Estimates, from a fitted model

# ML-estimated formation enthalpy [eV atom⁻¹]; ML-estimated θ_D [K]; ML-estimated linear thermal expansion coefficient [10⁻⁶/K]; ML-estimated bulk modulus K [GPa]
Ir0.83Ti0.17Se2: -0.54 263 9.4 118
Rb4V5Co2BiO18: -2.19 303 14.0 51
Cs6Tb4Mg3Br24: -2.11 136 31.1 15.7
Zn2TaHO5: -2.18 362 8.5 106
NaAl2: -0.03 413 24.6 49.1
Fe2.64Al0.2O4: -1.82 573 9.5 203
ZrF5: -3.59 340 16.3 32.0
Ba3Co2Ru2F18: -2.86 284 16.5 45.2
Bi2CBr2: -0.02 127 22.6 25.3
Lu4CuSiO9: -3.32 401 7.0 158
La0.57Ca2.43Te4: -1.59 200 16.0 40.4
Cs2Hf0.97Re0.03Cl6 [#225]: -2.29 138 35.1 12.1
PbW2O6: -1.95 316 6.6 138
MnMg(CO3)2: -2.08 587 12.5 112
trilithium hexafluoroferrate: -2.95 500 21.7 56
Sr2S2SeO6: -2.18 307 18.0 49.8
Zn12P5: -0.21 330 14.8 67
Nb2Au [#139]: -0.11 274 8.9 188
CaP: -1.23 409 14.3 58
Gd2O2(SiO3): -3.66 408 7.6 116
Ca2HgAs2: -0.92 238 15.9 52
TeH4Te3: 0.08 146 26.4 10.8
HoInO3: -2.93 407 7.9 167
Be3GeCl8: -1.48 209 26.8 13.8